Estimates for ideal, clean interfaces

With ML-r²SCAN+rVV10, we obtain for Pmc21 AlInN2(010) [wurtzite (10-10)] on P-3m1 BaMg2P2(10-11) a work of interfacial separation of 1.2 J/m².

With ML-r²SCAN+rVV10, we obtain for trigonal Ta₂C (0001) on a hexagonal ScTe (10-10) substrate a work of interfacial separation of 1.6 J/m².

With ML-r²SCAN+rVV10, we obtain for fcc Cu (111) on a rhombohedral BaSnF₆ (01-12) substrate (remark: this method failed a lab check: work of separation) a work of interfacial separation of 0.4 J/m².

Calculations on hexagonal Tc (10-11) on a ZrSi2-type HfGe₂ (021) substrate with ML-r²SCAN+rVV10 yield a work of interfacial separation of 3.8 J/m².

Calculations on cubic La (111) on a WC-type MoP (10-11) substrate with ML-r²SCAN+rVV10 yield a work of interfacial separation of 3.2 J/m².

With ML-r²SCAN+rVV10, we obtain for orthorhombic Pd₃S (001) on a β′-TaRu (111) substrate a work of interfacial separation of 4.3 J/m².

Calculations on fcc Cu (100) on a CsCl-type ThTe (110) substrate with ML-r²SCAN+rVV10 yield a work of interfacial separation of 2.2 J/m².

Calculations on P4132 Ta3Al2C(110) on P6222 NbGe2(10-10) with ML-r²SCAN+rVV10 yield a work of interfacial separation of 3.7 J/m².

With ML-r²SCAN+rVV10, we obtain for pyrite-type PdAs₂ (110) on an orthorhombic PdP₂O₆ (010) substrate (remark: this method failed a lab check: work of separation) a work of interfacial separation of 0.6 J/m².

With ML-r²SCAN+rVV10, we obtain for cubic ThN (111) on a chalcopyrite AgAlTe₂ (101) substrate (remark: this method failed a lab check: work of separation) a work of interfacial separation of 1.9 J/m².

Calculations on the Pt (111)/Zr-ended ZrB₂ (0001) (aluminium diboride type) interface with ML-r²SCAN+rVV10 (remark: this method has passed no lab check, and failed one on pairs that react) yield a work of separation (WoS) of 6.1 J/m².

With ML-r²SCAN+rVV10, we obtain for tetragonal CoPt (001) on an orthorhombic YCuS₂ (001) substrate (remark: this method failed a lab check: work of separation) a work of interfacial separation of 1.9 J/m².